Surrogate-model predictions

We ran ML-predicted r²SCAN+rVV10 on a Nb2C(011)/SiO2(110) [I-42d] stack (remark: this method failed a lab check: work of separation) and found that its ideal work of separation is 1.83 J m-2. When a Cr(100)/TiH2(101) stack is calculated with ML-predicted r²SCAN+rVV10, the ideal work of separation is 2.57 J m-2. We ran ML-predicted r²SCAN+rVV10 on a ScPt3(111)/ZnO2H2(010) stack (remark: this method failed a lab check: work of separation) and found that its ideal work of separation is 1.6 J m-2. We ran ML-predicted r²SCAN+rVV10 on Pm-3n Mo3Ge(110) on Cmcm CaAg(001) and found that its ideal work of separation is 2.34 J m-2. When Pd(001)/spinel-type ZnGa2O4(001) is calculated with ML-predicted r²SCAN+rVV10 (remark: this method failed a lab check: a work of adhesion's change between two substrates), the ideal work of separation is 1.45 J m-2. When a Mg(0001)/Na(100) stack is calculated with ML-predicted r²SCAN+rVV10, the ideal work of separation is 0.69 J m-2. We ran ML-predicted r²SCAN+rVV10 on a HfRu(100)/PtSb(10-10) stack and found that its ideal work of separation is 3.37 J m-2. We ran ML-predicted r²SCAN+rVV10 on an IrAs3(100)/Ba2ZnN2(001) stack and found that its ideal work of separation is 1.27 J m-2. We ran ML-predicted r²SCAN+rVV10 on a La2BiO2(101)/AlB2-type YSi2(11-20) stack and found that its ideal work of separation is 1.24 J m-2. When R-3m B13C2(0001) on P21/c Pd7Se2(100) is calculated with ML-predicted r²SCAN+rVV10, the ideal work of separation is 3.64 J m-2. We ran ML-predicted r²SCAN+rVV10 on a tetragonal YSi2(001)/PtGe2(110) stack and found that its ideal work of separation is 1.72 J m-2. When an YAg(111)/Cu(100) stack is calculated with ML-predicted r²SCAN+rVV10, the ideal work of separation is 2.67 J m-2. We ran ML-predicted r²SCAN+rVV10 on a FeNi3(100)/Mo5Si3(110) stack and found that its ideal work of separation is 4.75 J m-2. We ran ML-predicted r²SCAN+rVV10 on P63/mmc Os(10-10) on R-3m Ba2NF(10-14) (remark: this method failed a lab check: work of separation) and found that its ideal work of separation is 2.07 J m-2. When a ZrB12(110)/cubic ZnS(110) stack is calculated with ML-predicted r²SCAN+rVV10 (remark: this method failed a lab check: work of separation), the ideal work of separation is 1.69 J m-2. When a NaHoS2(10-11)/RbTmO2(10-14) stack is calculated with ML-predicted r²SCAN+rVV10, the ideal work of separation is 0.73 J m-2. We ran ML-predicted r²SCAN+rVV10 on Sr(111)/rutile-type RuO2(110) (remark: this method has passed no lab check, and failed one on pairs that react) and found that its ideal work of separation is 3.36 J m-2. When a LaMg2(100)/HgIn(10-14) stack is calculated with ML-predicted r²SCAN+rVV10, the ideal work of separation is 2.32 J m-2. When a KLuS2(10-11)/Sm2O2S(01-11) stack is calculated with ML-predicted r²SCAN+rVV10, the ideal work of separation is 0.75 J m-2. When a PtS2(0001)/LuVO4(100) stack is calculated with ML-predicted r²SCAN+rVV10, the ideal work of separation is 0.37 J m-2. We ran ML-predicted r²SCAN+rVV10 on a Ca3WO6(001)/CaF2(110) stack and found that its ideal work of separation is 1.1 J m-2. When a TaAs(001)/CaO(100) stack is calculated with ML-predicted r²SCAN+rVV10 (remark: this method failed a lab check: work of separation), the ideal work of separation is 2.8 J m-2. We ran ML-predicted r²SCAN+rVV10 on Pnma Cr3C2(001) on Fm-3m ThGe(100) and found that its ideal work of separation is 3.15 J m-2. We ran ML-predicted r²SCAN+rVV10 on Os(0001)/ζ-Fe2N-type W2C(111) (remark: this method has passed no lab check, and failed one on pairs that react) and found that its ideal work of separation is 4.4 J m-2. We ran ML-predicted r²SCAN+rVV10 on a cubic GeTe(100)/BiOCl(001) stack and found that its ideal work of separation is 0.24 J m-2. We ran ML-predicted r²SCAN+rVV10 on an Ag(100)/BAs(110) stack (remark: this method failed a lab check: work of separation) and found that its ideal work of separation is 1.38 J m-2. We ran ML-predicted r²SCAN+rVV10 on a Mo2C(101)/RuAl(111) stack and found that its ideal work of separation is 5.21 J m-2. We ran ML-predicted r²SCAN+rVV10 on a SrSn(010)/Al(110) stack and found that its ideal work of separation is 0.89 J m-2. We ran ML-predicted r²SCAN+rVV10 on a HoRh(100)/CrB(111) stack and found that its ideal work of separation is 4.16 J m-2. When a Sn(110)/NiSb(0001) stack is calculated with ML-predicted r²SCAN+rVV10, the ideal work of separation is 2.63 J m-2. We ran ML-predicted r²SCAN+rVV10 on a Pt(110)/Sr2Si(001) stack (remark: this method failed a lab check: work of separation) and found that its ideal work of separation is 3.33 J m-2. When Pm-3m Ni3Si(111) on Pm-3m ScPt3(111) is calculated with ML-predicted r²SCAN+rVV10, the ideal work of separation is 3.86 J m-2.